These calculated values have been blurred a little, so none is exact

| Crystal | Space group | System | Functional | Remark | Result |
|---|---|---|---|---|---|
| Y3Al5O12 | Ia-3d | interstitial Ge atoms with charge +2, garnet | approximate HSE06 | - | diffusion barrier (along [1 1 -1]) 1.13 eV |
| Al2O3 | R-3c | migration of interstitial Cu, corundum, charge +1 | approximate HSE06 | - | migration barrier (within the (0 0 1) plane) 2.02 eV |
| ZnS | F-43m | Ga hopping via vacancies, zinc-blende, on Zn's site, paired with a vacancy of Zn, charge -1 | approximate r2SCAN | - | migration energy (in all three dimensions) 1.88 eV |
| Ru | - | Pt on the Ru site paired with a Ru vacancy, hcp | approximate r2SCAN | - | kinetic barrier to long-range diffusion (within the (0 0 1) plane) 2.55 eV |
| SiC | P63mc | vanadium migration by the interstitial mechanism, 4H, charge 0, unpaired electrons: 1 | approximate r²SCAN | The lowest form's or the saddle's largest moves, in the smaller cell and then in HSE06, add up to over 0.8 Å, so HSE06's value is less sure | barrier to migration along the (0 0 1) plane 3.44 eV |
| Si3N4 | P63/m | C migration by the vacancy mechanism, β-phase, on N's site, paired with a vacancy of N, charge 0 | approximate r2SCAN | In r2SCAN a form with the empty site further from the guest, or the host further rearranged, lies up to 0.4 eV below the lowest compact form; The program warned of excitonic_instability at the lowest form or on the highest hop, so an electronic state may not be the lowest; At the highest saddle the closed shell isn't the lowest electronic state | long-range migration barrier (at least along [0 0 1]) 5.35 eV |
| cubic BN | - | interstitial Al with charge +3 | approximate r2SCAN | - | migration barrier (in all three dimensions) 2.1 eV |
| ZrSiO4 | - | P_int [+5], zircon-type | approximate r2SCAN | r2SCAN's barrier changed by -0.30 eV from the smaller supercell to the larger, so it may not be converged in the cell's size; In r2SCAN a form with the displaced host atom further from the guest, or the host further rearranged, lies up to 0.6 eV below the lowest compact form | migration barrier (along [0 0 1]) 1.11 eV |
| BAs | F-43m | W migration by the interstitial mechanism, zinc-blende, charge 0 | approximate r2SCAN | In r2SCAN the search met a form with two or more host atoms on other elements' sites, 2.8 eV under the path's top | diffusion barrier (in all three dimensions) 3.12 eV |
| MoS2 | P63/mmc | substitutional O on the S sublattice diffusing with a S vacancy with charge 0, bulk 2H | approximate r2SCAN | At the highest saddle the closed shell isn't the lowest electronic state; If the spin changes on the way, to 2 unpaired electrons, the barrier in r2SCAN could be as low as 2.74 eV; If the spin changes on the way, to 2 unpaired electrons, the barrier in HSE06 could be as low as 2.54 eV | migration enthalpy (within the (0 0 1) plane) 2.96 eV |
| YF3 | - | interstitial Sb, q = +3, orthorhombic | approximate r2SCAN | - | diffusion barrier (along [0 1 0]) 1.71 eV |
| InGaZnO4 | - | Be(i)(+2), ordered crystalline | approximate r2SCAN | - | long-range migration barrier (along [0 1 0]) 1.25 eV |